Estimates for ideal, clean interfaces

We ran surrogate r2SCAN+rVV10 on R-3m Bi(01-12) on Fm-3m Ni(111) and found that its work of separation W_sep is 2.47 J m-2.

When P212121 Ag2GeO3(011) on Pnnm In4Te3(010) is calculated with surrogate r2SCAN+rVV10, the work of separation W_sep is 1.07 J m-2.

We ran surrogate r2SCAN+rVV10 on P63/mmc Mg(0001) on R-3m RbLuO2(10-14) (remark: this method failed a lab check: work of separation) and found that its work of separation W_sep is 0.42 J m-2.

We ran surrogate r2SCAN+rVV10 on I-42m Cu2HgGeS4(110) on Pa-3 SrN2O6(110) and found that its work of separation W_sep is 0.33 J m-2.

When Fm-3m ZrB12(110) on I4/mmm OsAl2(101) is calculated with surrogate r2SCAN+rVV10 (remark: this method failed a lab check: work of separation), the work of separation W_sep is 3.69 J m-2.

We ran surrogate r2SCAN+rVV10 on P-6m2 WC(10-10) on I4/mcm Ta2B(101) and found that its work of separation W_sep is 4.92 J m-2.

We ran surrogate r2SCAN+rVV10 on a film of Zr(0001) on Nb2O5(110) (remark: this method failed a lab check: a work of adhesion's change between two substrates) and found that its work of separation W_sep is 3.28 J m-2.

We ran surrogate r2SCAN+rVV10 on RuAl(110) on MoN(10−11) (δ-MoN structure) (remark: this method has passed no lab check, and failed one on pairs that react) and found that its work of separation W_sep is 3.77 J m-2.

We ran surrogate r2SCAN+rVV10 on I4/mmm Ba2ZrS4(001) on I41/a BaMoO4(001) and found that its work of separation W_sep is 0.51 J m-2.

When P63/mmc Nb4AlC3(0001) on Fd-3m Co3O4(111) is calculated with surrogate r2SCAN+rVV10 (remark: this method failed a lab check: work of separation), the work of separation W_sep is 5.06 J m-2.

We ran surrogate r2SCAN+rVV10 on Sr(111) on LiGaO2(010) (β-NaFeO2 structure) (remark: this method failed a lab check: a work of adhesion's change between two substrates) and found that its work of separation W_sep is 2.02 J m-2.

We ran surrogate r2SCAN+rVV10 on P-3m1 Sc2C(0001) on P-6m2 WC(10-10) and found that its work of separation W_sep is 4.65 J m-2.

We ran surrogate r2SCAN+rVV10 on P-6m2 TaN(10-10) on F-43m ScAuSn(100) (remark: this method failed a lab check: work of separation) and found that its work of separation W_sep is 1.41 J m-2.

When F-43m BN(100) on F-43m LiZnN(100) is calculated with surrogate r2SCAN+rVV10, the work of separation W_sep is 5.18 J m-2.

When Pm-3m HoRh(111) on P63mc CdSe(0001)A is calculated with surrogate r2SCAN+rVV10 (remark: this method failed a lab check: work of separation), the work of separation W_sep is 2.04 J m-2.

When I-42d MgGeAs2(001) on Pm-3m CsPbBr3(100) is calculated with surrogate r2SCAN+rVV10, the work of separation W_sep is 0.62 J m-2.